amorphous N65Al20W15 oxide
functional: ML-r2SCAN with HSE06's shift
remark: a learned potential made the glass; this method failed a lab check
predicted Tauc gap energy ET: 4.29 eV

a-Si22.9Li12.1B5.2O59.8
functional: ML-r2SCAN with HSE06's shift
remark: a learned potential made the glass; this method failed a lab check
predicted Tauc gap energy ET: 7.04 eV

amorphous Sb46P18S36
functional: ML-r2SCAN with HSE06's shift
remark: a learned potential made the glass; this method failed a lab check
predicted Tauc gap energy ET: 0.68 eV

amorphous Al74Zr26 oxide
functional: ML-r2SCAN with HSE06's shift
remark: a learned potential made the glass; this method failed a lab check
predicted Tauc gap energy ET: 5.54 eV

amorphous silicon-antimony-tellurium (22 at.% Si, 8 at.% Sb and 70 at.% Te)
functional: ML-r2SCAN with HSE06's shift
remark: a learned potential made the glass; this method failed a lab check
predicted Tauc gap energy ET: 0.99 eV

amorphous S72B28 oxide
functional: ML-r2SCAN with HSE06's shift
remark: a learned potential made the glass; this method failed a lab check
predicted Tauc gap energy ET: 6.73 eV

a-La23.1Al12.2Si3.9O60.8
functional: ML-r2SCAN with HSE06's shift
remark: a learned potential made the glass; this method failed a lab check
predicted Tauc gap energy ET: 5.60 eV

amorphous Ge67Si12Se21
functional: ML-r2SCAN with HSE06's shift
remark: a learned potential made the glass; this method failed a lab check
predicted Tauc gap energy ET: 0.62 eV

a-Ga20.3Ta14.1O65.6
functional: ML-r2SCAN with HSE06's shift
remark: a learned potential made the glass; this method failed a lab check
predicted Tauc gap energy ET: 4.80 eV

a-La24.6Hf13.5Zr1.6O46.4N13.9
functional: ML-r2SCAN with HSE06's shift
remark: a learned potential made the glass; this method failed a lab check
predicted Tauc gap energy ET: 3.52 eV

amorphous lithium-phosphorus-tellurium-selenium (5 at.% Li, 28 at.% P, 63 at.% Te and 4 at.% Se)
functional: ML-r2SCAN with HSE06's shift
remark: a learned potential made the glass; this method failed a lab check
predicted Tauc gap energy ET: 0.63 eV

a-Hf25.9Lu11.1O52.3N10.7
functional: ML-r2SCAN with HSE06's shift
remark: a learned potential made the glass; this method failed a lab check
predicted Tauc gap energy ET: 4.04 eV

amorphous Fe71Si18La11 oxide
functional: ML-r2SCAN with HSE06's shift
remark: a learned potential made the glass; this method failed a lab check
predicted Tauc gap energy ET: 4.15 eV

a-La24Si19.7O18N38.3
functional: ML-r2SCAN with HSE06's shift
remark: a learned potential made the glass; this method failed a lab check
predicted Tauc gap energy ET: 3.37 eV

a-Si30.2Li2.8Al2.1O64.9
functional: ML-r2SCAN with HSE06's shift
remark: a learned potential made the glass; this method failed a lab check
predicted Tauc gap energy ET: 7.47 eV

a-Hf32.6Zr3.2O49.4N14.8
functional: ML-r2SCAN with HSE06's shift
remark: a learned potential made the glass; this method failed a lab check
predicted Tauc gap energy ET: 3.78 eV

amorphous silver-yttrium-tellurium (12 at.% Ag, 5 at.% Y and 83 at.% Te)
functional: ML-r2SCAN with HSE06's shift
remark: a learned potential made the glass; this method failed a lab check
predicted Tauc gap energy ET: 0.39 eV

amorphous silicon-selenium (31 at.% Si and 69 at.% Se)
functional: ML-r2SCAN with HSE06's shift
remark: a learned potential made the glass; this method failed a lab check
predicted Tauc gap energy ET: 2.50 eV

amorphous Ta77B23 oxide
functional: ML-r2SCAN with HSE06's shift
remark: a learned potential made the glass; this method failed a lab check
predicted Tauc gap energy ET: 4.76 eV

amorphous Sn67In13Si10W10 oxide
functional: ML-r2SCAN with HSE06's shift
remark: a learned potential made the glass; this method failed a lab check
predicted Tauc gap energy ET: 3.03 eV

a-W15.8Bi6.7Ge6.7O70.8
functional: ML-r2SCAN with HSE06's shift
remark: a learned potential made the glass; this method failed a lab check
predicted Tauc gap energy ET: 4.06 eV

amorphous silicon-tellurium-selenium (29 at.% Si, 67 at.% Te and 4 at.% Se)
functional: ML-r2SCAN with HSE06's shift
remark: a learned potential made the glass; this method failed a lab check
predicted Tauc gap energy ET: 1.08 eV

a-Hf22.1La8.9Al4.6O64.4
functional: ML-r2SCAN with HSE06's shift
remark: a learned potential made the glass; this method failed a lab check
predicted Tauc gap energy ET: 5.57 eV

a-Ti19.2Bi17O63.8
functional: ML-r2SCAN with HSE06's shift
remark: a learned potential made the glass; this method failed a lab check
predicted Tauc gap energy ET: 3.61 eV